# Properties predicted by machine learning for known or invented materials (not simulated directly)

crystal, symmetry, case, method, lattice thermal conductivity (c) [W/(m K)]
monoclinic Rb4Cu3F10, C2, at 300 K, ML-r2SCAN, 0.98
monoclinic Y3Al7Fe2Se14, Cm, at 300 K, ML-r2SCAN+rVV10, 1.11
monoclinic AgSi2AlO6, C2/c, at 300 K, ML-r2SCAN, 3.21
FeSc2GaO6, P1, at 300 K, ML-r2SCAN+U, 8.5
monoclinic CePuSb2Se2S2, Cm, at 300 K, ML-r2SCAN+rVV10, 1.08
tetragonal AcSeF, P4/nmm, at 300 K, ML-r2SCAN, 3.19
monoclinic CaFe2As8Se3S6, Pm, at 300 K, ML-r2SCAN+rVV10, 0.89
monoclinic Sr2Mg4InGa3N8, C2/c, at 300 K, ML-r2SCAN, 4.7
triclinic S6P, P1, at 300 K, ML-r2SCAN, 0.63
orthorhombic Ca2PN3, Cmce, at 300 K, ML-r2SCAN, 7.7
LaLuThS5, Cmm2, at 300 K, ML-r2SCAN, 2.44
orthorhombic SrFeF4, Cmmm, at 300 K, ML-r2SCAN+U, 3.49